ML estimates for known or invented materials

Within ML-r2SCAN+rVV10, BiSc3Te6 (bismuth scandium telluride) (R3m) is found to have a G of 19.2 GPa.
Within ML-DFT (r2SCAN), YPt3Cu6Au3 (Imm2) is found to have a G of 48.1 GPa.
BaTa2C3 (barium tantalum carbide) (C2/m) was studied in ML-DFT (r2SCAN), where its G equals 102 GPa.
Cd2BeTe3 (cadmium beryllium telluride) (P6_1) was studied in ML-r2SCAN+rVV10, where its G equals 19.6 GPa.
FeCu3AuS9 (iron copper gold sulfide) (Cmmm) was studied in ML-DFT (r2SCAN), where its G equals 36.9 GPa.
La3CIr2 (I4mm) was studied in ML-DFT (r2SCAN), where its G equals 26.2 GPa.
Within ML-r2SCAN+U, Fe3Ni3Ir2O10 (Pmn21) is found to have a G of 64 GPa.
Within ML-DFT (r2SCAN), VCr3Pd12 intermetallic (P4/mmm) is found to have a G of 66 GPa.